cubic LaTe(100)/rhombohedral AlF3(01-12) / ML-r²SCAN+rVV10 (remark: this method failed a lab check) / separation work: 0.5 J/m2
tetragonal TiAlN2(110) [rock salt (100)]/vacancy-ordered double perovskite Cs2ZrCl6(110) / ML-r²SCAN+rVV10 (remark: this method failed a lab check) / separation work: 0.4 J/m2
rhombohedral BaTiF6(11-20)/orthorhombic CsO(011) / ML-r²SCAN+rVV10 (remark: this method failed a lab check) / separation work: 0.3 J/m2
cubic BaF2(111)/hexagonal InN(0001)A / ML-r²SCAN+rVV10 (remark: this method failed a lab check) / separation work: 0.9 J/m2
P4/mbm Ta3B2(111) on I41/amd HfSiO4(101) / ML-r²SCAN+rVV10 (remark: this method failed a lab check) / separation work: 2.1 J/m2
P-31m CaSb2O6(10-12) on P2/c InNbO4(010) / ML-r²SCAN+rVV10 (remark: this method failed a lab check) / separation work: 1.3 J/m2
cubic Yb(111)/trigonal Co2AlSi2(0001) / ML-r²SCAN+rVV10 (remark: this method failed a lab check) / separation work: 2.9 J/m2
tetragonal CuAu(001)/rhombohedral KErS2(10-14) / ML-r²SCAN+rVV10 (remark: this method failed a lab check) / separation work: 1.2 J/m2
Fm-3m SrO(100) on Imm2 Cu2GeTe3(010) / ML-r²SCAN+rVV10 (remark: this method failed a lab check) / separation work: 0.5 J/m2
cubic LuPd(110)/tetragonal AgTcO4(001) / ML-r²SCAN+rVV10 (remark: this method failed a lab check) / separation work: 3.5 J/m2
cubic CoAl(110)/rhombohedral MgPSe3(0001) / ML-r²SCAN+rVV10 (remark: this method failed a lab check) / separation work: 1.1 J/m2
fcc Ni(111)/rhombohedral BaSnF6(11-20) / ML-r²SCAN+rVV10 (remark: this method failed a lab check) / separation work: 0.5 J/m2
tetragonal CuGaTe2(110)/rock-salt TbAs(100) / ML-r²SCAN+rVV10 (remark: this method failed a lab check) / separation work: 0.6 J/m2
cubic CoSi2(111)/monoclinic Ta2O5(100) / ML-r²SCAN+rVV10 (remark: this method failed a lab check) / separation work: 1.1 J/m2
cubic SnTe(100)/tetragonal SnO2(101) / ML-r²SCAN+rVV10 (remark: this method failed a lab check) / separation work: 1.0 J/m2
trigonal SrMg2Bi2(0001)/rhombohedral YI3(0001) / ML-r²SCAN+rVV10 (remark: this method failed a lab check) / separation work: 0.2 J/m2